Within ML-r2SCAN+U and HSE06, SnVBiO6 (P4_2nm) is found to have a maximum longitudinal piezoelectric coefficient e_33* of 1.05 C/m². Within ML-DFT-r2SCAN, InLaOSe2 (Pca2_1) is found to have a maximum longitudinal piezoelectric coefficient e_33* of 0.23 C/m².